Neural-network predictions for known or invented materials (not simulated directly)

compound & symmetry & theory & energy of formation [eV/atom] \\
\hline
trigonal W$_3$MoCo$_2$Ta$_2$ & No. 164 & ML-DFT (r2SCAN) & -0.01 \\
tetragonal Sb$_3$TeRuO$_3$F$_8$ & No. 115 & ML-r2SCAN+rVV10 & -1.88 \\